Predictions of a model fitted to DFT for known or invented materials (not calculations):

compound  method  remark  static relative permittivity εr
melt-quenched amorphous Ge0.14Si0.26Te0.6  ML-r2SCAN meta-GGA  a learned potential made the glass  13.4
melt-quenched amorphous Si0.54B0.17P0.15Li0.14O1.78  ML-r2SCAN meta-GGA  a learned potential made the glass  4.36
melt-quenched amorphous Ga0.41Zn0.33In0.26O1.33  ML-r2SCAN meta-GGA  a learned potential made the glass  13.2
amorphous Ta49Al35Mg11Mo5 oxide  ML-r2SCAN meta-GGA  a learned potential made the glass  13.4